{"compound": "BaPdCl6", "space_group": "R-3m", "method": "ML-r²SCAN+rVV10", "atomization energy per atom [eV/atom]": 3.30}